Machine-learning estimates, not calculations

bct In(101) grown on hexagonal MoSe2(0001) / surrogate r2SCAN+rVV10 (remark: this method failed a lab check: work of separation) / interface separation energy: 0.44 J m⁻²
tetragonal TaTe4(100) grown on face-centered cubic Au(110) / surrogate r2SCAN+rVV10 / interface separation energy: 1.02 J m⁻²
B2 TmTl(110) grown on orthorhombic LiB3O5(100) / surrogate r2SCAN+rVV10 (remark: this method failed a lab check: work of separation) / interface separation energy: 1.24 J m⁻²
tetragonal HfSiS(001) grown on wurtzite CuI(10-10) / surrogate r2SCAN+rVV10 (remark: this method failed a lab check: work of separation) / interface separation energy: 0.37 J m⁻²
orthorhombic V2B3(010) grown on bcc Cr(111) / surrogate r2SCAN+rVV10 / interface separation energy: 5.3 J m⁻²
Pm-3m LuMg(110) on R-3m Ba2NF(10-14) / surrogate r2SCAN+rVV10 (remark: this method failed a lab check: work of separation) / interface separation energy: 1.12 J m⁻²
tetragonal CrO2(100) grown on D8m V5Si3(110) / surrogate r2SCAN+rVV10 / interface separation energy: 3.67 J m⁻²
Fm-3m Yb(110) on Pm-3m MgAg(110) / surrogate r2SCAN+rVV10 / interface separation energy: 1.54 J m⁻²
I4/mmm TiAl3(001) on Pnma GeSe(100) / surrogate r2SCAN+rVV10 (remark: this method failed a lab check: work of separation) / interface separation energy: 1.56 J m⁻²
rhombohedral LiPb(01-12) grown on monoclinic HfO2(10-1) / surrogate r2SCAN+rVV10 (remark: this method failed a lab check: work of separation) / interface separation energy: 1.25 J m⁻²
cubic YbHg(110) grown on cubic GeTe(110) / surrogate r2SCAN+rVV10 (remark: this method failed a lab check: work of separation) / interface separation energy: 1.44 J m⁻²
orthorhombic SrCaSi(001) grown on trigonal PtS2(0001) / surrogate r2SCAN+rVV10 / interface separation energy: 1.33 J m⁻²
trigonal SiO2(10-10) grown on perovskite NdGaO3(110) / surrogate r2SCAN+rVV10 / interface separation energy: 3.17 J m⁻²
hexagonal HfB2(10-11) grown on hexagonal Ta2AlC(0001) / surrogate r2SCAN+rVV10 / interface separation energy: 4.82 J m⁻²
orthorhombic Ag2O3(010) grown on kesterite-type Cu2ZnSnS4(001) / surrogate r2SCAN+rVV10 / interface separation energy: 2.1 J m⁻²
tetragonal SrNb4O6(001) grown on cubic InP(100) / surrogate r2SCAN+rVV10 (remark: this method failed a lab check: work of separation) / interface separation energy: 1.34 J m⁻²
I-42m Cu2CdGeSe4(001) on Ibam SiSe2(010) / surrogate r2SCAN+rVV10 / interface separation energy: 0.38 J m⁻²
Li(110) on VN(001) (rock salt structure) / surrogate r2SCAN+rVV10 (remark: this method has passed no lab check, and failed one on pairs that react) / work of interfacial separation per unit area: 1.89 J m⁻²
Pm-3m TiIr3(110) on I4/mmm NbPd3(101) / surrogate r2SCAN+rVV10 / interface separation energy: 5.69 J m⁻²
cubic LiI(111) grown on rhombohedral LiRhO2(0001) / surrogate r2SCAN+rVV10 / interface separation energy: 0.93 J m⁻²
I41/amd ScVO4(100) on I41/amd TbAsO4(100) / surrogate r2SCAN+rVV10 / interface separation energy: 1.72 J m⁻²
cubic V3Sn(110) grown on cubic Cs2PtCl6(100) / surrogate r2SCAN+rVV10 (remark: this method failed a lab check: work of separation) / interface separation energy: 1.49 J m⁻²
cubic Laves phase PrMg2(111) grown on cubic Li2Te(111) / surrogate r2SCAN+rVV10 (remark: this method failed a lab check: work of separation) / interface separation energy: 0.69 J m⁻²
cubic ZrC(100) grown on cubic Mo3Ge(100) / surrogate r2SCAN+rVV10 / interface separation energy: 2.72 J m⁻²
I4/mmm Bi2O2Se(103) on R-3m B6As(10-11) / surrogate r2SCAN+rVV10 / interface separation energy: 1.8 J m⁻²
α-Tl(0001) grown on orthorhombic CaAg(010) / surrogate r2SCAN+rVV10 / interface separation energy: 1.13 J m⁻²
cubic ThN(100) grown on cubic InAs(110) / surrogate r2SCAN+rVV10 (remark: this method failed a lab check: work of separation) / interface separation energy: 1.52 J m⁻²
face-centered cubic Pt(100) grown on B2 TbZn(110) / surrogate r2SCAN+rVV10 / interface separation energy: 4.85 J m⁻²
interface between Be(0001) and tetragonal zirconia-type HfO2(001) / surrogate r2SCAN+rVV10 (remark: this method failed a lab check: a work of adhesion's change between two substrates) / work of interfacial separation per unit area: 0.86 J m⁻²
face-centered cubic Rh(111) grown on cubic Xe(111) / surrogate r2SCAN+rVV10 (remark: this method failed a lab check: work of separation) / interface separation energy: 0.26 J m⁻²
tetragonal Hf5Te4(110) grown on cubic HfB12(100) / surrogate r2SCAN+rVV10 / interface separation energy: 1.97 J m⁻²
cubic LaRu2(111) grown on monoclinic MoO2(10-1) / surrogate r2SCAN+rVV10 / interface separation energy: 2.46 J m⁻²